Calculated results with some random noise added

| Formula | Case | Theory | Long-range migration barrier (within the (0 0 1) plane) [eV] |
|---|---|---|---|
| BN | interstitially diffusing He in the 0 charge state, hexagonal | approximate r2SCAN | 0.49 |